ML-r2SCAN+rVV10 gives Na₄Dy₂ZrCl₁₄ [No. 148] (at 300 K) a lattice thermal conductivity without isotope scattering of 0.58 W/m-K.